Estimates, from a fitted model

# ML-estimated mean atomic volume [Å³]; ML-estimated bulk modulus [GPa]; ML-estimated Debye characteristic temperature [K]; ML-estimated thermal conductivity λ [W m⁻¹ K⁻¹]; ML-estimated melting point [K]
Ge3H6BrCl3O2: 18.25, 9.2, 172, 1.20, 316
YGaSeO6: 11.55, 155, 516, 5.5, 1532
PrIr2Si2: 16.84, 156, 338, 21.8, 2408
KFe1.8V0.2AsO12S2: 13.35, 50, 416, 3.03, 1061
Cs5ScHg2Br12: 37.7, 14.4, 113, 0.296, 820
La0.92Y0.08TaO2N: 13.36, 175, 406, 10.3, 2329
Na2CaGeO4: 13.85, 65, 427, 3.60, 1624
BaGd2Ge3O10: 14.40, 99, 353, 1.78, 1724
CrSe0.75S0.25Br (No. 59): 23.1, 19.6, 218, 3.07, 1097
K3BaNi3F11: 14.24, 61, 388, 2.38, 1299
NaCu2BTe4: 24.8, 34.4, 165, 1.94, 869
Sr(MgSn)2: 27.8, 39.6, 262, 17.7, 1191
Zn2Nd2GeO7: 13.14, 134, 416, 2.38, 1743
LaGaAu: 23.0, 82, 208, 7.6, 1396
K2Rh3O2: 18.89, 56, 249, 7.1, 1130
YMn0.2Cu0.8: 21.6, 67, 264, 14.5, 1087